# Output of a DFT surrogate for possibly hypothetical materials (not calculations)

With ML-DD-RSH-CAM with spin-orbit coupling, we obtain for K$_2$AgPS$_4$ (#182) an estimated band gap of 4.12 eV. With ML-hybrid DFT (HSE06), we obtain for O$_{\mathrm{P}}$ in Zn$_2$Ge$_2$As$_3$P (#5) (remark: further charges may be stable) a transition level above valence band (0/-1) of 0.57 eV. With ML-r²SCAN with HSE06 band edges, we obtain for O$_{\mathrm{i}}$ in Rb$_2$CaSiO$_4$ (#29) (remark: further charges may be stable) a transition level above valence band (+1/0) of 0.73 eV. Calculations on the (101) surface plane of ScAl(SO$_3$)$_3$ (#19) (from the bulk band edges) with ML-hybrid DFT (HSE06) yield an ionization potential of 8.25 eV. Calculations on MgZrP$_2$ (#166) with ML-DFT (r2SCAN) yield an estimated band gap of 0.00 eV. With ML-HSE06 with spin–orbit coupling, we obtain for the junction between Al$_{0.8125}$Ga$_{0.1875}$As$_{0.4375}$Sb$_{0.5625}$ and Hg$_{0.1875}$Cd$_{0.8125}$Se, strained to InAs$_{0.75}$P$_{0.25}$ (001) (remark: this method failed a lab check) an electron barrier from the first layer into the second of -1.23 eV. Calculations on Zn$_3$WO$_6$ (#148) with ML-r²SCAN+rVV10 yield a mean electron effective mass of 1.40 electron masses. Calculations on Ba$_6$AuP$_2$ (#12) with ML-r²SCAN+rVV10 yield a bulk modulus of 12.4 GPa. Calculations on amorphous Fe73B16Ni11 with ML-DFT (r2SCAN) (remark: a learned potential made the glass; the modulus is about 15% above a fully relaxed glass's) yield a Young's modulus of 162 GPa. With ML-DFT (r2SCAN), we obtain for a Eu/AlN(000-1) stack an interface energy of 1.08 J/m². With an ML model of a learned potential, we obtain for amorphous 73SiO$_2$–27SrO (mol%) a density of 2.89 g/cm³. With ML-r²SCAN+rVV10, we obtain for Mo$_{18}$Cs$_{18}$Cu$_3$N$_{18}$K$_2$O$_6$ (#2) a shear modulus of 13.9 GPa. With ML-r²SCAN with HSE06's shift, we obtain for amorphous 73.4SiO$_2$–26.6Y$_2$O$_3$ (mol%) (remark: a learned potential made the glass; this method failed a lab check) an estimated Tauc gap of 6.41 eV. Calculations on a film of cubic TaIr$_3$(100) on CrB-type TaB(010) with ML-r²SCAN+rVV10 (remark: this method failed a lab check) yield a work of separation of 6.67 J/m². With an ML model of a dielectric-dependent hybrid with spin–orbit coupling, we obtain for β-Al0.25In0.25Ga1.5O3/β-Al1.25In0.5Ga0.25O3 on β-Al0.25Ga1.75O3(010) (remark: this method failed a lab check) a hole barrier from the first layer into the second of 0.15 eV. With ML-r²SCAN with HSE06 band edges, we obtain for a HfMo$_2$/AlAs(110) stack (remark: this method failed a lab check) an electron barrier of 0.63 eV. With ML-DFT (r2SCAN), we obtain for NbMo$_3$N (#129) an estimated band gap of 0.00 eV. Calculations on amorphous Sb72Al15Y13 oxide with ML-DFT (r2SCAN) (remark: a learned potential made the glass) yield a formation energy of -2.17 eV/atom. With ML-DFT (r2SCAN), we obtain for the (001) surface plane of Sc$_3$Au$_2$Ga$_4$ (#12) a surface energy of 1.28 J/m². With ML-r²SCAN+rVV10, we obtain for the (102) surface of Hf2MoCu (P4/mmm) a surface energy of 2.34 J/m². Calculations on Al0.4375Ga0.5625Sb/Al0.5Ga0.5As0.3125Sb0.6875 on InAs(001) with ML-HSE06 with spin–orbit coupling (remark: this method failed a lab check) yield an electron barrier from the first layer into the second of -0.18 eV. Calculations on MgSc$_2$WN$_4$ (#194) with ML-DFT (r2SCAN) yield an electronic permittivity by r2SCAN of 10.8. With ML-DFT (r2SCAN), we obtain for AlB$_4$Os$_2$W (#139) a bulk modulus of 314 GPa. With ML-DFT (r2SCAN), we obtain for amorphous Ge28Sn4Se68 (remark: a learned potential made the glass) a static dielectric constant of 8.8.